Q: What does ML-r²SCAN with HSE06's shift give for amorphous SnO2-ZrO2 (molar ratio 56:44) (remark: a learned potential made the glass; this method failed a lab check)?
A: The estimated Tauc gap is 3.61 eV.

Q: What does ML-r²SCAN+rVV10 with HSE06 band edges give for the Ta(111)/single-layer MoS2 junction (remark: this method failed a lab check)?
A: The electron barrier is 0.70 eV.

Task: estimate the ML model of a dielectric-dependent hybrid + SOC result for NaTa0.25Nb0.75O3/PbTiO3 on SrTiO3(001) (remark: this method failed a lab check).
Answer: hole barrier from the first layer into the second -1.30 eV

Task: estimate the ML-r²SCAN with HSE06 band edges result for Ir/c-BN(001) (remark: this method failed a lab check).
Answer: electron barrier 3.55 eV